Output of a DFT surrogate for materials that may not exist:

compound & symmetry & theory & result \\
\hline
K7CuTa8O24 & P4mm & ML-r2SCAN+U & energy of formation -2.90 eV per atom \\
Ti$_{2}$MoS$_{3}$ & Immm & ML-r²SCAN & shear modulus 76 GPa \\